These calculated values have been blurred a little, so none is exact

monoclinic HfO2, C_O bound to a nearest-neighbour O vacancy with charge 0 by approximate HSE06 → migration barrier (along [0 1 0]) 2.94 eV